Machine-learning estimates, not calculations

With ML-estimated DFT-HSE06, we obtain for Cl on O's site next to S on O's site in alpha-quartz GeO2 (P3121) a complex binding energy (positive if bound) for Cl$_{O}^{+}$ + S$_{O}^{2+}$ → (Cl$_{O}$–S$_{O}$)$^{3+}$ of -0.74 eV.

Calculations on N migration by the vacancy mechanism in W (Im-3m) (bcc, on W's site, paired with a vacancy of W) with surrogate DFT-r2SCAN yield a migration barrier of 1.91 eV.

Calculations on the Cu-Ta pair (Cu$_{Sn}$–Ta$_{Sn}$) in rutile O$_2$Sn with ML-DFT-HSE06 yield a complex binding energy (positive if bound) for neutral pair from neutral constituents of 2.88 eV.

Calculations on Nb migration by the vacancy mechanism in GaSb (F-43m) (zinc-blende, on Ga's site, paired with a vacancy of Ga, charge -1) with estimated DFT-r2SCAN yield a migration barrier of 1.81 eV.

Calculations on the Sc-Ta pair (Sc$_{Hf}$–Ta$_{Hf}$) in HfO$_2$ (No. 29) with estimated DFT-HSE06 yield a complex binding energy (positive if bound) for Sc$_{Hf}^{-}$ + Ta$_{Hf}^{5-}$ → (Sc$_{Hf}$–Ta$_{Hf}$)$^{6-}$ of -0.54 eV.

With ML-estimated DFT-HSE06, we obtain for the C-Cr pair (C$_{i}$–Cr$_{i}$) in wurtzite AlN (No. 186) a complex binding energy (positive if bound) for C$_{i}^{2-}$ + Cr$_{i}^{+}$ → (C$_{i}$–Cr$_{i}$)$^{-}$ of 2.76 eV.

Calculations on the Zn-Li pair (Zn$_{Ce}$–Li$_{i}$) in cubic CeO$_2$ with estimated DFT-HSE06 (remark: shallow levels aren't counted) yield a (-/0) acceptor level above the valence band of 0.98 eV.

Calculations on the S–vacancy pair moving on the O sublattice in zircon-type O$_4$SiZr (No. 141) (doubly positive) with ML-DFT-r2SCAN yield a migration barrier of 2.36 eV.

Calculations on the Se–vacancy pair moving on the C sublattice in rocksalt CTa (No. 225) with ML-predicted DFT-r2SCAN yield a migration barrier of 4.03 eV.

With ML-estimated DFT-r2SCAN, we obtain for Co migration by the interstitial mechanism in SiGe (F-43m) (ordered zinc-blende, charge +1) a migration barrier of 0.56 eV.

Calculations on the N–vacancy pair moving on the Si sublattice in 3C-CSi (No. 216) (net charge 0) with ML-DFT-HSE06 yield a migration barrier of 6.7 eV.

With surrogate DFT-HSE06, we obtain for the C-Lu pair (C$_{B}$–Lu$_{B}$) in cubic BN (remark: shallow levels aren't counted) a (-/+) transition level above the valence band of 4.78 eV.

Calculations on the C-Ca pair (C$_{O}$–Ca$_{Al}$) in theta-Al$_2$O$_3$ with ML-estimated DFT-HSE06 yield a complex binding energy (positive if bound) for neutral pair from neutral constituents of 2.34 eV.

With surrogate DFT-HSE06, we obtain for the Al-vacancy pair (Al$_{Ga}$–V$_{Ga}$) in cubic AsGa a complex binding energy (positive if bound) for Fermi energy at mid-gap of 0.07 eV.

Calculations on La on Hf's site next to a vacancy of Hf in HfZrO4 (Pc) (an ordered alloy) with ML-estimated DFT-HSE06 yield a complex binding energy (positive if bound) for La$_{Hf}^{-}$ + V$_{Hf}^{-}$ → (La$_{Hf}$–V$_{Hf}$)$^{2-}$ of 0.53 eV.

Calculations on As on In's site next to Zn on In's site in zinc-blende InP (F-43m) with ML-estimated DFT-HSE06 (remark: shallow levels aren't counted) yield a (0/+) donor level above the valence band of 0.89 eV.

Calculations on the Ag-Li pair (Ag$_{Ge}$–Li$_{i}$) in diamond-cubic Ge (No. 227) with ML-estimated DFT-HSE06 yield a complex binding energy (positive if bound) for Fermi energy at mid-gap of 0.66 eV.

Calculations on Pt migration by the interstitial mechanism in CaF2 (Fm-3m) (fluorite-type, charge +1) with ML-predicted DFT-HSE06 yield a migration barrier of 1.65 eV.

With ML-estimated DFT-HSE06, we obtain for the Hf-Fe pair (Hf$_{La}$–Fe$_{i}$) in hexagonal La$_2$O$_3$ (No. 164) (remark: shallow levels aren't counted) a (-/+) transition level above the valence band of 4.8 eV.

With ML-estimated DFT-HSE06, we obtain for C on S's site next to interstitial Na in 2H-WS2 (P63/mmc) a complex binding energy (positive if bound) for neutral pair from neutral constituents of 1.77 eV.

Calculations on the Li-Ti pair (Li$_{Si}$–Ti$_{Si}$) in β-N$_4$Si$_3$ (No. 176) with ML-DFT-HSE06 (remark: shallow levels aren't counted) yield a (3-/2-) triple acceptor level above the valence band of 2.41 eV.

With surrogate DFT-r2SCAN, we obtain for Mo hopping between interstitial positions in zincblende SeZn (No. 216) (doubly positive) a migration barrier of 0.96 eV.

Calculations on the Sb-vacancy pair (Sb$_{Ga}$–V$_{In}$) in CuAu-I ordered As$_2$GaIn (an ordered alloy) with estimated DFT-HSE06 yield a complex binding energy (positive if bound) for neutral pair from neutral constituents of 1.96 eV.

With surrogate DFT-HSE06, we obtain for the Ba-O pair (Ba$_{Ga}$–O$_{i}$) in beta-Ga$_2$O$_3$ (remark: shallow levels aren't counted) a (-/0) acceptor level above the valence band of 2.04 eV.

With ML-predicted DFT-HSE06, we obtain for Mg on Sn's site next to a vacancy of O in α-SnO (P4/nmm) a complex binding energy (positive if bound) for Mg$_{Sn}^{0}$ + V$_{O}^{0}$ → (Mg$_{Sn}$–V$_{O}$)$^{0}$ of 0.72 eV.

Calculations on S on O's site next to interstitial N in cubic Y2O3 (Ia-3) with ML-estimated DFT-HSE06 (remark: shallow levels aren't counted) yield a (5+/6+) transition level above the valence band of 0.12 eV.

With estimated DFT-HSE06, we obtain for the Ag-Si pair (Ag$_{Si}$–Si$_{i}$) in diamond cubic Si (remark: shallow levels aren't counted) a (0/+) donor level above the valence band of 0.67 eV.

Calculations on Pt migration by the interstitial mechanism in In2O3 (Ia-3) (bixbyite, charge 0) with ML-DFT-r2SCAN yield a migration barrier of 1.39 eV.

With estimated DFT-HSE06, we obtain for the Ge-Nb pair (Ge$_{Ga}$–Nb$_{Ga}$) in zincblende GaP a complex binding energy (positive if bound) for Ge$_{Ga}^{+}$ + Nb$_{Ga}^{-}$ → (Ge$_{Ga}$–Nb$_{Ga}$)$^{0}$ of 0.39 eV.

Calculations on the Al-Re pair (Al$_{Si}$–Re$_{Si}$) in low quartz (O$_2$Si) with surrogate DFT-HSE06 yield a complex binding energy (positive if bound) for Al$_{Si}^{-}$ + Re$_{Si}^{0}$ → (Al$_{Si}$–Re$_{Si}$)$^{-}$ of 0.12 eV.

Calculations on B on Ga's site next to B on In's site in InGaZnO4 (P2/m) (an ordered alloy) with ML-predicted DFT-HSE06 yield a complex binding energy (positive if bound) for B$_{Ga}^{+}$ + B$_{In}^{+}$ → (B$_{Ga}$–B$_{In}$)$^{2+}$ of 0.35 eV.

With estimated DFT-HSE06, we obtain for the Lu-Be pair (Lu$_{C}$–Be$_{i}$) in diamond (C) (remark: shallow levels aren't counted) a (0/+) donor level above the valence band of 2.07 eV.